Q: What does ML-r²SCAN+D3 give for amorphous S38Se62 (remark: a learned potential made the glass)?
A: The formation energy is 0.08 eV/atom.

Task: estimate the ML-HSE06 + SOC result for Ge/Si0.15625Ge0.84375 on Sn(001) (remark: this method failed a lab check).
Answer: hole barrier from the first layer into the second 0.08 eV

Q: What does ML-r²SCAN+rVV10 give for the Ti$_{2}$CCl$_{2}$/WSi$_{2}$N$_{4}$ monolayer junction?
A: The unrelaxed work of separation is 0.29 J/m².

Q: What does ML-r2SCAN meta-GGA give for Mg4CuBe3 (Pmm2)?
A: The estimated band gap is 0.00 eV.

Task: estimate the ML-HSE06 + SOC result for the Zn$_{0.5625}$Cd$_{0.4375}$Se/GaSb heterojunction, pseudomorphic on AlAs(001) (remark: this method failed a lab check).
Answer: hole barrier from the first layer into the second -1.81 eV

Q: What does ML-HSE06 hybrid DFT give for the B$_{2}$GeS$_{4}$ (110) surface (P2$_{1}$/c, #14) (from the bulk band edges)?
A: The ionization energy is 6.17 eV.

Task: estimate the ML-HSE06, on the structure from r²SCAN+U result for La$_{2}$Ru$_{2}$Cu$_{2}$TiO$_{10}$ (P2$_{1}$/c, #14).
Answer: electronic permittivity 7.46

Task: estimate the ML-r²SCAN+rVV10 result for a neutral Fe vacancy in ZrFe$_{7}$Te$_{7}$S$_{3}$ (P$\bar{1}$, #2) (μ_Fe at the Fe-rich limit).
Answer: formation energy 0.48 eV